Surrogate-model predictions

Within ML-r²SCAN+rVV10, Hf2Ge (112) (I4/mcm) with a TaSi2 (0001) (P6422) overlayer is found to have a work of separation per unit area of 3.64 J m-2.
Within ML-r²SCAN+rVV10, Cs2ZrCl6 (100) (Fm-3m) with a B6O (01-12) (R-3m) overlayer is found to have a work of separation per unit area of 0.35 J m-2.
I4/mmm In(001) on P-3m1 SiTe2(0001) was studied in ML-r²SCAN+rVV10, where its work of separation per unit area equals 0.69 J m-2.
Within ML-r²SCAN+rVV10, SrTe (100) (Fm-3m) with a ScNi2 (100) (Fd-3m) overlayer (remark: this method failed a lab check: work of separation) is found to have a work of separation per unit area of 1.43 J m-2.
Within ML-r²SCAN+rVV10, TiSe (10-10) (P63/mmc) with a RuO2 (101) (P42/mnm) overlayer is found to have a work of separation per unit area of 2.18 J m-2.
Pt3Sn(111) on Ti-ended Ti2AlC(0001) (211 MAX structure) was studied in ML-r²SCAN+rVV10 (remark: this method has passed no lab check, and failed one on pairs that react), where its interface separation energy equals 5.03 J m-2.
Within ML-r²SCAN+rVV10, Ir (111) on top of C-terminated ζ-Fe2N-type W2C (110) (remark: this method has passed no lab check, and failed one on pairs that react) is found to have an interface separation energy of 3.84 J m-2.
Within ML-r²SCAN+rVV10, P4/mmm FeNi(100) on R-3m B6O(01-12) (remark: this method failed a lab check: work of separation) is found to have a work of separation per unit area of 3.46 J m-2.
Within ML-r²SCAN+rVV10, PtSe2 (0001) (P-3m1) with a Bi4Se3 (0001) (R-3m) overlayer is found to have a work of separation per unit area of 0.39 J m-2.
Within ML-r²SCAN+rVV10, PdSi (011) (Pnma) with a PtSi (101) (Pnma) overlayer is found to have a work of separation per unit area of 2.33 J m-2.
Within ML-r²SCAN+rVV10, NdHg (111) (Pm-3m) with a MoTe2 (001) (P21/m) overlayer is found to have a work of separation per unit area of 1.3 J m-2.
Within ML-r²SCAN+rVV10, Pm-3m YbHg(100) on I41/a SrWO4(101) (remark: this method failed a lab check: work of separation) is found to have a work of separation per unit area of 1.19 J m-2.